Surrogate-model predictions

{"formula": "baddeleyite-type hafnium oxide", "case": "complex formed by a Cu interstitial defect and As at the O position (Cu_i–As_O)", "xc": "ML-estimated HSE06", "association energy (neutral defects, > 0 is attractive) [eV]": 3.66}